Surrogate-model predictions

surrogate HSE06 run on α-alumina (space group R3̄c, No. 167), Ba-Cl pair (Ba_Al–Cl_O) finished: binding energy (positive if they attract) (Ba_Al(-1) + Cl_O(+1) → Ba_Al–Cl_O(0)) = 1.2 eV